{"compound": "Rb2ThICl5", "space_group": "I4mm", "method": "ML-r2SCAN+rVV10", "hole mass (in the ab plane) [m_e]": 2.19}
{"compound": "Ag8SeCl6", "space_group": "R-3", "method": "ML-r2SCAN", "hole mass (in the ab plane) [m_e]": 2.18}
{"compound": "Li6La2LuI3O18", "space_group": "R-3", "method": "ML-r2SCAN", "hole mass (in the ab plane) [m_e]": 6.6}
{"compound": "Li2SbNbO6", "space_group": "R3", "method": "ML-r2SCAN", "hole mass (in the ab plane) [m_e]": 4.6}
{"compound": "Fr3K(O2)4", "space_group": "I-42m", "method": "ML-r2SCAN", "hole mass (in the ab plane) [m_e]": 10.5}
{"compound": "strontium orthotellurate (Sr3TeO6)", "space_group": "R3", "method": "ML-r2SCAN", "hole mass (in the ab plane) [m_e]": 5.3}
{"compound": "Ba7CaMnTi7O24", "space_group": "R3m", "method": "ML-r2SCAN+U", "hole mass (in the ab plane) [m_e]": 2.04}
{"compound": "Li4NBr", "space_group": "R-3m", "method": "ML-r2SCAN", "hole mass (in the ab plane) [m_e]": 1.17}